ML estimates for real and hypothetical materials (not first-principles results):

ML-r2SCAN+rVV10 run on FeI2 bilayer (remark: this method failed a lab check) finished: work of separation = 0.22 J/m²
ML-r2SCAN+rVV10 run on Zr2SiCl4 bilayer (remark: this method failed a lab check) finished: work of separation = 0.22 J/m²
ML-r2SCAN+rVV10 run on ThOsSe4 bilayer (remark: this method failed a lab check) finished: work of separation = 0.35 J/m²
ML-r2SCAN+rVV10 run on BiRuTe4 bilayer (remark: this method failed a lab check) finished: work of separation = 0.52 J/m²
ML-r2SCAN+rVV10 run on Ta3CrSe8 bilayer (remark: this method failed a lab check) finished: work of separation = 0.35 J/m²
ML-r2SCAN+rVV10 run on ZrSeS bilayer (remark: this method failed a lab check) finished: work of separation = 0.28 J/m²
ML-r2SCAN+rVV10 run on ZrTeSe4 bilayer (remark: this method failed a lab check) finished: work of separation = 0.27 J/m²
ML-r2SCAN+rVV10 run on VPdTe5 bilayer (remark: this method failed a lab check) finished: work of separation = 0.39 J/m²
ML-r2SCAN+rVV10 run on bilayer NbO2Br (remark: this method failed a lab check) finished: work of separation = 0.25 J/m²
ML-r2SCAN+rVV10 run on Nb3WSe8 bilayer (remark: this method failed a lab check) finished: work of separation = 0.37 J/m²
ML-r2SCAN+rVV10 run on MgPTe3 bilayer (remark: this method failed a lab check) finished: work of separation = 0.25 J/m²
ML-r2SCAN+rVV10 run on bilayer Pt2SeS (remark: this method failed a lab check) finished: work of separation = 0.53 J/m²
ML-r2SCAN+rVV10 run on SnPHO3 bilayer (remark: this method failed a lab check) finished: work of separation = 0.32 J/m²
ML-r2SCAN+rVV10 run on NiI2O8 bilayer (remark: this method failed a lab check) finished: work of separation = 0.50 J/m²
ML-r2SCAN+rVV10 run on ThNBr bilayer (remark: this method failed a lab check) finished: work of separation = 0.37 J/m²
ML-r2SCAN+rVV10 run on Bi3S4 bilayer (remark: this method failed a lab check) finished: work of separation = 0.32 J/m²
ML-r2SCAN+rVV10 run on Nb3SeBr7 bilayer (remark: this method failed a lab check) finished: work of separation = 0.25 J/m²
ML-r2SCAN+rVV10 run on CuC2S2O6F6 bilayer (remark: this method failed a lab check) finished: work of separation = 0.16 J/m²
ML-r2SCAN+rVV10 run on bilayer ThTe2Br2 (remark: this method failed a lab check) finished: work of separation = 0.23 J/m²
ML-r2SCAN+rVV10 run on AsPbSe bilayer (remark: this method failed a lab check) finished: work of separation = 0.35 J/m²
ML-r2SCAN+rVV10 run on ZrNbS4 bilayer (remark: this method failed a lab check) finished: work of separation = 0.33 J/m²
ML-r2SCAN+rVV10 run on bilayer HfOS (remark: this method failed a lab check) finished: work of separation = 0.37 J/m²
ML-r2SCAN+rVV10 run on GeAs2 bilayer (remark: this method failed a lab check) finished: work of separation = 0.32 J/m²
ML-r2SCAN+rVV10 run on CuSe bilayer (remark: this method failed a lab check) finished: work of separation = 0.37 J/m²